Approximate values from a learned model for known or invented materials

ML-DFT-r2SCAN gives Au1 La8 Sn2 [C2/m, monoclinic] a DOS at the Fermi level of 0.97 per eV per atom. ML-DFT-r2SCAN gives B12 V2 Zr3 [P6/mmm, hexagonal] a DOS at the Fermi level of 0.240 per eV per atom.